Estimates, from a fitted model

-- ML-estimated thermal conductivity of Sm2SeS2 (R-3m) is 1.74 W/mK
Thanks — so SrSi2NiO6 has an ML-estimated bulk modulus of 100 GPa, right?